Estimated by a model fitted to DFT

| formula | method | separation work [J/m^2] |
|---|---|---|
| monoclinic TaSe3 (10-1) grown on cubic Pt (111) | estimated r2SCAN+rVV10 | 1.05 |